Compound; Theory; Remark; Formation energy [eV atom⁻¹]
non-crystalline Co–Fe–B (56 at.% Co, 7 at.% Fe and 37 at.% B); ML-r²SCAN; a learned potential made the glass; -0.04
amorphous Ge68Hf18Co14 oxide; ML-r²SCAN+rVV10; a learned potential made the glass; -2.10
amorphous Ca60In40 oxide; ML-r²SCAN+rVV10; a learned potential made the glass; -2.47
Si-Ca-O-N glass (cation ratio Si:Ca = 56:44, N/(N+O) = 0.81); ML-r²SCAN+rVV10; a learned potential made the glass; -1.66
Si0.8B0.2:H glass (10 at.% H, 2.484 g/cm3); ML-r²SCAN+rVV10; a learned potential made the glass; 0.29
amorphous Ti60Ga21Nb19 oxide; ML-r²SCAN+rVV10; a learned potential made the glass; -2.97
amorphous Fe78B13Nb5Ti4; ML-r²SCAN; a learned potential made the glass; 0.06
Ge0.42Hf0.22Al0.23Sc0.13Ox glass; ML-r²SCAN+rVV10; a learned potential made the glass; -2.73
non-crystalline Ta–Nb (79 at.% Ta and 21 at.% Nb); ML-r²SCAN+rVV10; a learned potential made the glass; 0.17
Zr-Si-O-N glass (cation ratio Zr:Si = 50:50, N/(N+O) = 0.5); ML-r²SCAN+rVV10; a learned potential made the glass; -2.29
Ta0.74Lu0.18Al0.08Ox glass; ML-r²SCAN+rVV10; a learned potential made the glass; -3.17
amorphous Si79Al21 oxynitride with 80% N; ML-r²SCAN+rVV10; a learned potential made the glass; -1.46
In–Ge–Se glass (15 at.% In, 47 at.% Ge and 38 at.% Se); ML-r²SCAN+rVV10; a learned potential made the glass; -0.15
ZrGaNbOx glass (Zr:Ga:Nb = 78:14:8); ML-r²SCAN+rVV10; a learned potential made the glass; -3.40
non-crystalline W–V–B (43 at.% W, 18 at.% V and 39 at.% B, 1.820 g/cm3); ML-r²SCAN+rVV10; a learned potential made the glass; 0.02
amorphous C79H21 at 2.166 g/cm³; ML-r²SCAN+rVV10; a learned potential made the glass; 0.37
La0.7Sn0.24Ta0.06Ox glass; ML-r²SCAN+rVV10; a learned potential made the glass; -3.21
amorphous Fe50Si42Ca8 oxide; ML-r²SCAN+rVV10; a learned potential made the glass; -2.64
non-crystalline Al–Zr–Ga (60 at.% Al, 25 at.% Zr and 15 at.% Ga); ML-r²SCAN+rVV10; a learned potential made the glass; -0.26
amorphous Zr61Si33La6 oxynitride with 21% N; ML-r²SCAN+rVV10; a learned potential made the glass; -3.00
Ta-Al-B-O-N glass (cation ratio Ta:Al:B = 77:19:4, N/(N+O) = 0.91); ML-r²SCAN+rVV10; a learned potential made the glass; -1.48
amorphous Ni52Ca48; ML-r²SCAN; a learned potential made the glass; -0.02
Hf-Sn-O-N glass (cation ratio Hf:Sn = 87:13, N/(N+O) = 0.63); ML-r²SCAN+rVV10; a learned potential made the glass; -2.26
non-crystalline Co–Fe–B (52 at.% Co, 28 at.% Fe and 20 at.% B); ML-r²SCAN; a learned potential made the glass; 0.01
Ta–Ga–Se glass (16 at.% Ta, 10 at.% Ga and 74 at.% Se); ML-r²SCAN+rVV10; a learned potential made the glass; -0.55
amorphous W68Hf32 oxide; ML-r²SCAN+rVV10; a learned potential made the glass; -2.63
Hf0.39Ti0.3Si0.18Ta0.13Ox glass; ML-r²SCAN+rVV10; a learned potential made the glass; -3.34
Ga–As–Te glass (19 at.% Ga, 14 at.% As and 67 at.% Te); ML-r²SCAN+rVV10; a learned potential made the glass; -0.08
non-crystalline Mo–Ta–B (70 at.% Mo, 17 at.% Ta and 13 at.% B); ML-r²SCAN; a learned potential made the glass; 0.15
amorphous Si68Sr18Ge14 oxide; ML-r²SCAN+rVV10; a learned potential made the glass; -2.86
LaMgOx glass (La:Mg = 85:15); ML-r²SCAN+rVV10; a learned potential made the glass; -3.53
HfSiAlOx glass (Hf:Si:Al = 80:13:7); ML-r²SCAN+rVV10; a learned potential made the glass; -3.59